Surrogate-model predictions

Within ML-predicted HSE06, the gold-beryllium pair (Au_Si–Be_Si) in 4H-SiC (remark: shallow levels aren't counted) is found to have a (2−/−) level relative to the valence band maximum of 1.27 eV.

Within ML-HSE06, C on Be's site next to interstitial Cr in wurtzite BeO (space group P63mc) is found to have a pair binding energy (C_Be′′ + Cr_i^{×} ⇌ (C_Be–Cr_i)′′, energy cost of separating the pair) of 4.63 eV.

The carbon-chlorine pair (C_Mo–Cl_S) in 2H-MoS2 was studied in ML-HSE06 (remark: shallow levels aren't counted), where its (−/0) level's depth below the conduction band minimum equals 0.83 eV.

Within estimated HSE06, the indium-strontium pair (In_La–Sr_La) in hexagonal La2O3 (space group P-3m1, #164) (remark: shallow levels aren't counted) is found to have a (0/+) level relative to the valence band maximum of 0.59 eV.

Within ML-predicted HSE06, the oxygen-hydrogen pair (O_As–H_i) in cubic BAs (remark: shallow levels aren't counted) is found to have a (0/+) level relative to the valence band maximum of 0.28 eV.

C on Te's site next to In on Cd's site in zinc-blende CdTe (space group F-43m) was studied in estimated HSE06 (remark: shallow levels aren't counted), where its (−/+) level's depth below the conduction band minimum equals 1.33 eV.

Within estimated HSE06, the indium-fluorine pair (In_Ge–F_i) in α-quartz GeO2 is found to have a pair binding energy (In_Ge^{×} + F_i^{×} ⇌ (In_Ge–F_i)^{×}, energy cost of separating the pair) of 1.15 eV.

The lanthanum-sulfur pair (La_Si–S_N) in β-Si3N4 was studied in ML-HSE06, where its pair binding energy (La_Si′ + S_N^{•} ⇌ (La_Si–S_N)^{×}, energy cost of separating the pair) equals 1.09 eV.